Compound; Method; Remark; n-type SBH [eV]
InP(100) covered by ZrNi2Ga; ML-r2SCAN with HSE06 band edges; this method failed a lab check; 0.20
ZrGa on AlGaN2(000-1); ML-r2SCAN with HSE06 band edges; this method failed a lab check; 2.02